Estimated by a model fitted to DFT

Task: estimate the estimated HSE06 result for the Hf-Cu pair (Hf_Al–Cuᵢ) in alpha-aluminum(III) oxide.
Answer: pair binding energy (energy cost of separating the pair) for neutral pair from neutral constituents 2.36 eV

Q: What does estimated r²SCAN give for vacancy-assisted diffusion of substitutional Cl on O sites in zircon-type ZrSiO₄ (space group #141) (q=+1)?
A: The migration barrier is 4.14 eV.